Neural-network predictions for known or invented materials (not simulated directly)

When KLaAl2O6 (P4/mmm) is calculated with ML-r²SCAN+U, the shear modulus is 105 GPa. We ran ML-r2SCAN meta-GGA on Ni alloyed with Ti (T = 550 K) and found that its GB segregation free energy is -0.4 eV.